Estimates for ideal, clean interfaces

[surrogate r2SCAN+rVV10] hexagonal C(0001)/Bi(011̄2) interface: work of separation = 0.26 J/m2
[surrogate r2SCAN+rVV10] In(001)/Gd₂BiO₂(001) interface: work of separation = 1.73 J/m2